A fitted model's guesses for possibly hypothetical materials.

Compound & Symmetry & System & Theory & Result \\
\hline
tetragonal Li$_{6}$Zn$_{2}$HgGe$_{3}$Se$_{8}$S$_{4}$ & I$\bar{4}$2m, no. 121 & - & ML-r2SCAN+rVV10 & r2SCAN-BTE orientationally averaged lattice thermal conductivity at 300 K in the isotopically pure limit 2.37 W/(m K) \\
orthorhombic CdLuO$_{3}$Cl & Pnma, no. 62 & - & ML-r²SCAN & r2SCAN-BTE orientationally averaged lattice thermal conductivity at 300 K in the isotopically pure limit 2.23 W/(m K) \\
NaInGeSe4 & P31m & - & ML-r2SCAN+rVV10 & r2SCAN-BTE orientationally averaged lattice thermal conductivity at 300 K in the isotopically pure limit 1.15 W/(m K) \\
triclinic Ag$_{3}$NbTeSe$_{3}$ & P1, no. 1 & at 300 K & ML-r²SCAN & lattice thermal conductivity κ$_{pure}$ of isotopically pure material 0.96 W/(m K) \\
K2RbAl3S6O24 & P1 & at 300 K & ML-r2SCAN+U & lattice thermal conductivity κ$_{pure}$ of isotopically pure material 1.38 W/(m K) \\
triclinic Mn$_{2}$Tl$_{2}$As$_{3}$P$_{3}$O$_{18}$ & P$\bar{1}$, no. 2 & at 300 K & ML-r²SCAN & lattice thermal conductivity κ$_{pure}$ of isotopically pure material 0.81 W/(m K) \\
triclinic Sr$_{3}$CaMg$_{2}$P$_{4}$ & P$\bar{1}$, no. 2 & at 300 K & ML-r2SCAN+rVV10 & lattice thermal conductivity κ$_{pure}$ of isotopically pure material 2.34 W/(m K) \\
orthorhombic LiSr$_{3}$Si$_{2}$N$_{5}$ & Pmmm, no. 47 & - & ML-r²SCAN & r2SCAN-BTE orientationally averaged lattice thermal conductivity at 300 K in the isotopically pure limit 3.17 W/(m K) \\